# Values estimated by a neural network for known or invented materials (not calculations)

Sr3BaBr4N12 [P2_1/m, #11] by ML-DFT (r2SCAN) → εs 9.2
ZnBe2Se3 [Cmc21] by ML-DFT (r2SCAN) → εs 8.3
indium gallium antimonide (InGaSb2) [P-4m2, #115] by ML-DFT (r2SCAN) → εs 18.0
W4Ta2Fe4TlKO24 [P2, #3] by ML-PBE0 → εs 21.4
Ba2Cu2HfS5 [C2/m] by ML-DFT (r2SCAN) → εs 24.6
magnesium tin vanadium fluoride (MgSnVF6) [P-31c, #163] by ML-r²SCAN+U and HSE06 → εs 14.7
ZnAlSbTe [R3m] by ML-hybrid DFT (HSE06) → εs 10.7
Ag3RbSeS [C2/m, #12] by ML-DFT (r2SCAN) → εs 13.8
Ba7ZrLa6O18 [R-3, #148] by ML-DFT (r2SCAN) → εs 26.5
strontium calcium gallium arsenide (Sr5Ca2Ga6As10) [I2_13, #199] by ML-r²SCAN and r²SCAN+rVV10 → εs 19.7
YBO3 [Pnma] by ML-DFT (r2SCAN) → εs 11.6
Ni4LiSb3P4O19 [Cc, #9] by ML-HSE06+D3 → εs 11.5
Ag2OsCl4F2 [C2/m] by ML-r²SCAN and r²SCAN+rVV10 → εs 6.9
La3MoO7 [Cmcm] by ML-r²SCAN+U and HSE06 → εs 55.5
CuCa2O2Cl [R-3m, #166] by ML-DFT (r2SCAN) → εs 7.8
manganese sulfide [R3m, #160] by ML-r²SCAN and r²SCAN+rVV10 → εs 8.7
LaOS [Cmce, #64] by ML-DFT (r2SCAN) → εs 15.0
Hf4Lu4Se7S7 [Cm, #8] by ML-DFT (r2SCAN) → εs 18.4
TlYGeSe3 [P21/m] by ML-r²SCAN and r²SCAN+rVV10 → εs 22.5
Cs(NH3)NH2 [Pnma] by ML-DFT (r2SCAN) → εs 7.3
Ru2SeS3 [P2_1, #4] by ML-r²SCAN and PBEsol+U → εs 20.3
CuC4N2H4F2 [C2/m, #12] by ML-r²SCAN+rVV10 and HSE06 → εs 4.32
LiBiTe2 [R-3m] by ML-r²SCAN+rVV10 → εs 87
tin calcium telluride (SnCa4Te5) [I4/mmm, #139] by ML-r²SCAN and r²SCAN+rVV10 → εs 36.2